1. CsHgCl₃ [P2₁/c]: ML-r²SCAN+rVV10 electron effective mass 0.58 m_e
2. CsTlSn₃Te₃Se₅ [C2/c]: ML-r²SCAN+rVV10 electron effective mass 0.57 m_e